Estimates, from a fitted model

For each compound: ML-estimated fundamental gap [electronvolts]; ML-estimated highest phonon frequency [cm⁻¹]
LiZnNbSe<sub>4</sub> | 1.84 365
CsNi0.25Cd0.75I3 | 2.03 185
Zn<sub>2</sub>NF | 3.28 638
K<sub>3</sub>V<sub>3</sub>Fe<sub>2</sub>S<sub>12</sub> | 1.01 495
Tl2Ge(PS3)2 | 2.25 537
Yb<sub>0.57</sub>Pr<sub>0.43</sub>VO<sub>4</sub> | 3.35 927
In<sub>5</sub>AuS<sub>8</sub> | 1.63 361
Ca2Sn0.25Ge0.75 | 0.93 223
In<sub>0.93</sub>Ba<sub>0.07</sub>TaO<sub>4</sub> | 4.40 846
CeTl<sub>2</sub>Sn<sub>2</sub>O<sub>7</sub> | 2.54 716
Al<sub>0.08</sub>PbS<sub>4</sub>Sc<sub>1.92</sub> | 1.71 387
WSe0.84Te1.16 | 0.88 279
Sr<sub>3</sub>SbAs | 1.18 169
La<sub>4</sub>In<sub>0.04</sub>Ga<sub>0.96</sub>SbS<sub>9</sub> | 2.26 390
Rb2HfCl6 | 5.25 325
KScSe<sub>2</sub> | 2.43 266